Machine-learning estimates, not calculations

At the ML-estimated r2SCAN+rVV10 level, a MgPd(110)/PtAs₂(110) stack (remark: this method failed a lab check: work of separation) shows an ideal work of separation of 2.17 J/m².
According to ML-estimated r2SCAN+rVV10, a Cu₂GeTe₃(101)/W₂C(101) stack has an ideal work of separation of 3.13 J/m².
At the ML-estimated r2SCAN+rVV10 level, Im-3m K(110) on Fd-3m LaMg2(110) shows an ideal work of separation of 0.64 J/m².
At the ML-estimated r2SCAN+rVV10 level, a TiAl₃(001)/AlInP₂(001) [zincblende (100)] stack (remark: this method failed a lab check: work of separation) shows an ideal work of separation of 2.22 J/m².
According to ML-estimated r2SCAN+rVV10, a Fe(100)/Mo₂N(100) stack has an ideal work of separation of 3.84 J/m².
According to ML-estimated r2SCAN+rVV10, an YB₂(112̄0)/AgGaTe₂(101) stack (remark: this method failed a lab check: work of separation) has an ideal work of separation of 1.57 J/m².
At the ML-estimated r2SCAN+rVV10 level, an Al(100)/Nb₅N₆(101̄0) stack shows an ideal work of separation of 2.96 J/m².
According to ML-estimated r2SCAN+rVV10, a CaZn₂As₂(101̄1)/La₂O₂S(011̄1) stack has an ideal work of separation of 1.17 J/m².